formula; symmetry; functional; result
triclinic V2O3F2; P-1; ML-HSE06; optical permittivity ε_opt 4.5
triclinic C19H13N3; P-1; ML-HSE06; optical permittivity ε_opt 3.3
monoclinic Ag2GaSiSe4; P2; ML-r2SCAN; optical permittivity ε_opt 7.6
CdGeN2; Pna21; ML-HSE06; optical permittivity ε_opt 5.5
trigonal RbCaBiCl6; P-31c; ML-r2SCAN; r2SCAN-calculated ε_inf 2.8
orthorhombic SrCd3O4; Cmmm; ML-r2SCANh; optical permittivity ε_opt 4.6
rhombohedral Mg2LuTaO6; R3; ML-r2SCAN; r2SCAN-calculated ε_inf 3.9
BaWO4; I41/a; ML-r2SCAN+U; optical permittivity ε_opt 3.2
LiInW2O8; C2/c; ML-HSE06; optical permittivity ε_opt 4.2
monoclinic Li5Ag3Sn4O12; C2/m; ML-HSE06; optical permittivity ε_opt 3.8
rhombohedral CsSiI3; R3m; ML-r2SCAN and r2SCAN+rVV10; optical permittivity ε_opt 6.7
triclinic Sr3Ga3P5; P-1; ML-HSE06; optical permittivity ε_opt 8
rhombohedral FeSeF6; R-3; ML-HSE06; optical permittivity ε_opt 2.6
AgFe2AlTe4; I-42m; ML-r2SCAN+rVV10 and PBEsol+U; optical permittivity ε_opt 10
MnB2O4; C2/c; ML-r2SCAN+U and HSE06; optical permittivity ε_opt 3.2
MnGeF6; R-3; ML-HSE06; optical permittivity ε_opt 2.1
monoclinic Tl2PaF7; C2/c; ML-HSE06; optical permittivity ε_opt 3.0
triclinic B28C3; P1; ML-r2SCAN; r2SCAN-calculated ε_inf 7.8
monoclinic RaMo3O10; P21/c; ML-r2SCAN; r2SCAN-calculated ε_inf 4.4
orthorhombic BaMg2Se3; Immm; ML-r2SCAN; optical permittivity ε_opt 5.4
tetragonal ordered Mg0.25Hg0.25Zn0.5Se; I-42m; ML-HSE06; optical permittivity ε_opt 6.1
tetragonal ordered Mg0.5Hg0.25Cd0.25S; I-42m; ML-HSE06; optical permittivity ε_opt 4.8
triclinic K2GeSe3; P-1; ML-HSE06; optical permittivity ε_opt 4.1
Gd2YHO3ClF; P-3m1; ML-r2SCAN; r2SCAN-calculated ε_inf 3.7